Estimated by a model fitted to DFT

With ML-HSE06, we obtain for C on S's site next to In on Mo's site in 2H-MoS2 (space group P63/mmc) a binding energy of the complex ((C$_\text{S}$–In$_\text{Mo}$)[2-] formed from C$_\text{S}$[0] + In$_\text{Mo}$[2-], > 0 is attractive) of 0.36 eV.

Calculations on a complex of a missing N atom and a Cu interstitial defect (v$_\text{N}$–Cu$_\text{i}$) in GaN with ML-estimated HSE06 yield a binding energy of the complex ((v$_\text{N}$–Cu$_\text{i}$)[2+] formed from v$_\text{N}$[+] + Cu$_\text{i}$[+], > 0 is attractive) of 0.65 eV.

With ML-HSE06, we obtain for a complex of a Lu substitutional on B and a Mo substitutional on B (LuB–MoB) in c-BN (remark: shallow levels aren't counted) a (+/2+) double donor level above the valence band of 2.07 eV.

With ML-HSE06, we obtain for a complex of a Mn interstitial defect and a N interstitial defect (Mn$_\text{i}$–N$_\text{i}$) in antiferrodistortive SrTiO$_{3}$ a binding energy of the complex ((Mn$_\text{i}$–N$_\text{i}$)[-] formed from Mn$_\text{i}$[0] + N$_\text{i}$[-], > 0 is attractive) of 0.3 eV.